the β-AlInₓGa₁₋ₓO₃ (x = 0.5)/β-(InₓGa₁₋ₓ)₂O₃ (x = 0.125) heterojunction on β-Al₀.₇₅Ga₁.₂₅O₃(010) was studied in an ML model of a dielectric-dependent hybrid with spin–orbit coupling (remark: this method failed a lab check), where its conduction band step from β-AlIn₀.₅Ga₀.₅O₃ to β-In₀.₂₅Ga₁.₇₅O₃ equals -0.24 eV.
Within ML-r²SCAN with HSE06's shift, non-crystalline Ga₆Mg₁₈Se₂₃Te₅₃ (remark: a learned potential made the glass; this method failed a lab check) is found to have an estimated Tauc-plot optical bandgap of 0.95 eV.
Ca₅Ga₄SiIr₉Au₃ in P4mm was studied in ML-r2SCAN, where its estimated band gap equals 0.00 eV.
the InₓAl₁₋ₓAs (x = 0.375)/AlAs heterojunction on InP(001) was studied in ML-HSE06 with spin–orbit coupling (remark: this method failed a lab check), where its conduction band step from In₀.₃₇₅Al₀.₆₂₅As to AlAs equals -0.08 eV.
Within ML-r2SCAN, iodine in nickel at 900 K is found to have an intergranular segregation free energy of -1.30 eV.
Within ML-r2SCAN, Ba₂Y₆Pt in P1 is found to have a modulus of rigidity (G) of 14.5 GPa.
non-crystalline Nb₀.₈₆Al₀.₀₆Ga₀.₀₆Si₀.₀₂O₂.₃₇ was studied in ML-r²SCAN+rVV10 (remark: a learned potential made the glass), where its density (d) equals 4.08 g/cm³.
Within ML-r²SCAN with HSE06 band edges, Pm on the Mg site (Pm_Mg) in Mg₂BiV₃S₁₁ in I4̄2d (remark: further charges may be stable; 4f levels left out) is found to have a (0/+) donor level above the valence band of 1.47 eV.